Ba2Ac2SnSe2S (Pmma) by ML-r2SCAN+rVV10 → formation energy -2.00 eV/atom
Cu6GeSb (#187) by ML-r2SCAN, quasi-harmonic to first order → direction-averaged linear expansion coefficient αL(300 K) computed with the r2SCAN functional 21.1 ppm/°C
Hf2Zr4Ni4Ag3Au2 (P63/mmc) by ML-r2SCAN → bulk resistivity at room temperature 76 μΩ·cm
a-Te95Ta3Se2 by ML-r2SCAN with HSE06's shift (remark: a learned potential made the glass; this method failed a lab check) → estimated Tauc band gap 0.50 eV
MgAu(111) [Pm-3m] on top of Li2S(111) [Fm-3m] by ML-r2SCAN+rVV10 (remark: this method failed a lab check) → separation work 0.66 J/m^2
La4MnGaFe2Pd (#186) by ML-r2SCAN → estimated bandgap 0.00 eV
TaV2/ZnO(10-10) stack by ML-r2SCAN → interface energy E_int -0.47 J/m^2
ScMn6Al6 (#44) by ML-r2SCAN → formation energy -0.29 eV/atom
In14NbSe14 (#2) by ML-r2SCAN+rVV10 → formation energy -0.55 eV/atom
V4Ca3Cr (#123) by ML-r2SCAN → formation energy 0.19 eV/atom
Na2CaVBr6 (R3) by ML-HSE06 → estimated bandgap 4.31 eV
LiNd2O2(BO3) (#55) by ML-HSE06 (remark: 4f levels left out) → estimated bandgap 5.34 eV
amorphous HfO2/Na2O-doped SiO2 (3.1 mol% HfO2 and 2.6 mol% Na2O) by ML-r2SCAN with HSE06's shift (remark: a learned potential made the glass; this method failed a lab check) → estimated Tauc band gap 7.14 eV
Sn3GeO8 (#71), hydrogen at an interstitial site (H_i) by an ML model of the study of a defect (r2SCAN, against HSE06's band edges) (remark: further charges may be stable) → defect formation enthalpy at mid-gap EF under the growth conditions most favourable to the defect -0.49 eV
Y3Pd3Al8 (#71) by ML-r2SCAN → bulk modulus B0 101 GPa
CsKSnO3 (#15) by ML-r2SCAN → conduction-band effective mass 0.42 mₑ
SrGaSiH (#156) by ML-HSE06 → ε∞ 12.2
Na2Cu3(SeO3)4 (P-1) by ML-r2SCAN+U and HSE06 → ε∞ 3.28
a-Al0.55Si0.33Sc0.12O1.17N0.33 by ML-r2SCAN+rVV10 (remark: a learned potential made the glass) → density ρ 3.04 g cm⁻³
RhGa/SiGe(100) stack by ML-r2SCAN with HSE06 band edges (remark: this method failed a lab check) → n-SBH 0.77 eV
CsHC4O4Cl6 (#15) by ML-r2SCAN+rVV10 → effective mass (holes) 9.4 mₑ
LiY(CN2)2 (#60) by ML-HSE06 → ε∞ 3.48
LaTaO4 (Cmc21), neutral Ta vacancy, Ta-rich by ML-r2SCAN → E_f 15.42 eV
a-S69Sb31 by ML-r2SCAN+D3 (remark: a learned potential made the glass) → estimated energy gap excluding band tails 1.44 eV